Surrogate-model predictions

formula  space group  system  functional  binding energy for Ni_Ga(0) + Zr_Ga(+1) → Ni_Ga–Zr_Ga(+1) [eV]
β-Ga2O3  C2/m  Zr_Ga substitution beside Ni at a Ga site  ML-estimated HSE06  0.02